Estimates for ideal, clean interfaces

R-3c InF3(10-14) on Pnma YCrO3(100)
functional: ML-r2SCAN+rVV10
work of separation W_sep: 2.53 J/m^2

tetragonal TaMoN(001)/tetragonal Ga2AsP(112) [zincblende (110)]
functional: ML-r2SCAN+rVV10
remark: this method failed a lab check: work of separation
work of separation W_sep: 1.17 J/m^2

tetragonal TiAl(001)/layered hexagonal MgMoN2(10-12)
functional: ML-r2SCAN+rVV10
remark: this method failed a lab check: work of separation
work of separation W_sep: 5.33 J/m^2

P63/mmc Cr2AlC(0001) on Pm-3n Nb3Ge(111)
functional: ML-r2SCAN+rVV10
work of separation W_sep: 4.16 J/m^2

NbC(110) (rock salt type) covered by V(110)
functional: ML-r2SCAN+rVV10
remark: this method has passed no lab check, and failed one on pairs that react
work of separation W_sep: 5.3 J/m^2

tetragonal Mo2B(001)/NaCl-type InTe(100)
functional: ML-r2SCAN+rVV10
work of separation W_sep: 2.49 J/m^2

P63/mmc Pr(0001) on P63mc ZnS(10-10) [4H polytype]
functional: ML-r2SCAN+rVV10
remark: this method failed a lab check: work of separation
work of separation W_sep: 1.91 J/m^2

cubic ZrC(100)/cubic GaN(110)
functional: ML-r2SCAN+rVV10
remark: this method failed a lab check: work of separation
work of separation W_sep: 1.3 J/m^2

cubic YP(100)/cubic KZnF3(100)
functional: ML-r2SCAN+rVV10
remark: this method failed a lab check: work of separation
work of separation W_sep: 1.24 J/m^2

F-43m ZnTe(100) on F-43m ScPtSb(110)
functional: ML-r2SCAN+rVV10
work of separation W_sep: 0.85 J/m^2

cubic YB6(110)/cubic NaCl(110)
functional: ML-r2SCAN+rVV10
remark: this method failed a lab check: work of separation
work of separation W_sep: 0.99 J/m^2

cubic TaC(100)/tetragonal CoPt(001)
functional: ML-r2SCAN+rVV10
work of separation W_sep: 3.51 J/m^2